ML-r2SCAN+rVV10 predicts that TaSi2(10-11) on top of SnO2(101) (remark: this method failed a lab check) has a work of separation W_sep of 2.57 J/m².
ML-r2SCAN+rVV10 predicts that P4/nmm SnO(001) on Pnma GeSe(100) (remark: this method failed a lab check) has a work of separation W_sep of 0.34 J/m².
ML-r2SCAN+rVV10 predicts that In(101) on top of hexagonal CuI(10-10) (remark: this method failed a lab check) has a work of separation W_sep of 0.49 J/m².
ML-r2SCAN+rVV10 gives ScSe(100) on top of BP(100) (remark: this method failed a lab check) a work of separation W_sep of 1.91 J/m².